Estimated by a model fitted to DFT

compound	theory	remark	result
Ni2Si(100) with a MoGe2(101) overlayer	estimated r2SCAN+rVV10	-	work of interfacial separation 3.5 J m-2
Fm-3m LaSe(100) on I41/amd WB(112)	estimated r2SCAN+rVV10	-	work of interfacial separation 2.2 J m-2
R-3c Cr2O3(0001) on Cmc21 Si2N2O(010)	estimated r2SCAN+rVV10	-	work of interfacial separation 2.6 J m-2
ε-GaSe(0001) with an YB2(10-11) overlayer	estimated r2SCAN+rVV10	this method failed a lab check: work of separation	work of interfacial separation 0.7 J m-2
YNbO4(010) with an Ir(111) overlayer	estimated r2SCAN+rVV10	this method failed a lab check: work of separation	work of interfacial separation 0.9 J m-2
shcherbinaite-type V2O5(001) covered by Ni(111)	estimated r2SCAN+rVV10	this method failed a lab check: a work of adhesion's change between two substrates	work of separation (WoS) 1.3 J m-2
Al-terminated 211 MAX-type Ti2AlN(0001) covered by Pd(111)	estimated r2SCAN+rVV10	this method has passed no lab check, and failed one on pairs that react	work of separation (WoS) 4.6 J m-2
tetragonal ZrO2(101) with a Ti2GaC(0001) overlayer	estimated r2SCAN+rVV10	this method failed a lab check: work of separation	work of interfacial separation 2.6 J m-2
Ca3AsN(100) with a ScF3(110) overlayer	estimated r2SCAN+rVV10	-	work of interfacial separation 0.7 J m-2
P4/mmm CoPt(101) on Pm-3m TaIr3(111)	estimated r2SCAN+rVV10	-	work of interfacial separation 5 J m-2
Pnma MoGe2(001) on Cmce KO(110)	estimated r2SCAN+rVV10	this method failed a lab check: work of separation	work of interfacial separation 1.9 J m-2
CoF2(110) with an YH2(111) overlayer	estimated r2SCAN+rVV10	this method failed a lab check: work of separation	work of interfacial separation 1.3 J m-2
TaNi2(110) with a Zr5Te4(100) overlayer	estimated r2SCAN+rVV10	-	work of interfacial separation 1.5 J m-2
TiIr3(100) with a CrB4(100) overlayer	estimated r2SCAN+rVV10	-	work of interfacial separation 6.1 J m-2
MgF2(110) with a PdGe(101) overlayer	estimated r2SCAN+rVV10	this method failed a lab check: work of separation	work of interfacial separation 0.5 J m-2
P63/mmc Hf3Al3C5(0001) on I4/mcm CuAl2(110)	estimated r2SCAN+rVV10	-	work of interfacial separation 2.6 J m-2
SrNbO3(101) with a VNi3(001) overlayer	estimated r2SCAN+rVV10	-	work of interfacial separation 3.1 J m-2
Pd3Sn(111) with a Ru(0001) overlayer	estimated r2SCAN+rVV10	-	work of interfacial separation 3.9 J m-2
Sc2Se3(001) with a Rh(110) overlayer	estimated r2SCAN+rVV10	this method failed a lab check: work of separation	work of interfacial separation 2.2 J m-2
C40-type VSi2(11−21) covered by Ir(111)	estimated r2SCAN+rVV10	this method has passed no lab check, and failed one on pairs that react	work of separation (WoS) 4.9 J m-2
Ir(110) with a Pb(100) overlayer	estimated r2SCAN+rVV10	-	work of interfacial separation 3 J m-2
anti-anatase-type Mo2N(100) covered by Sb(0001)	estimated r2SCAN+rVV10	this method has passed no lab check, and failed one on pairs that react	work of separation (WoS) 1.5 J m-2
R-3m RbSmO2(10-14) on I41/amd TiO2(101)	estimated r2SCAN+rVV10	-	work of interfacial separation 1.1 J m-2
NdScO3(001) with an Ir(100) overlayer	estimated r2SCAN+rVV10	this method failed a lab check: work of separation	work of interfacial separation 2.2 J m-2
PrMg(110) with a Mo3Si(110) overlayer	estimated r2SCAN+rVV10	-	work of interfacial separation 3.1 J m-2
MoN(10-11) with a Bi4Se3(0001) overlayer	estimated r2SCAN+rVV10	-	work of interfacial separation 1.5 J m-2
CoGe2(110) with a Hf(0001) overlayer	estimated r2SCAN+rVV10	-	work of interfacial separation 4.4 J m-2
Pm-3m PrHg(110) on Pn-3m Ag2O(110)	estimated r2SCAN+rVV10	this method failed a lab check: work of separation	work of interfacial separation 3.8 J m-2
AlInN2(100) [wurtzite (11-20)] with a cubic ZnS(110) overlayer	estimated r2SCAN+rVV10	-	work of interfacial separation 0.7 J m-2
SrS(100) with a tetragonal YSi2(001) overlayer	estimated r2SCAN+rVV10	this method failed a lab check: work of separation	work of interfacial separation 0.6 J m-2
NaInSe2(10-11) with an YCuS2(001) overlayer	estimated r2SCAN+rVV10	-	work of interfacial separation 0.5 J m-2
I41md NbP(001) on Cmcm ZrSi(010)	estimated r2SCAN+rVV10	-	work of interfacial separation 3.9 J m-2